Machine-learning estimates, not calculations

ML-DFT-HSE06 run on β-Ga2O3, defect pair of a substitutional Te impurity at the O site and vanadium at an interstitial site finished: E_bind (energy released on pairing) for Te_O[2+] + vanadium_i[3+] -> (Te_O–vanadium_i)[5+] = -0.99 eV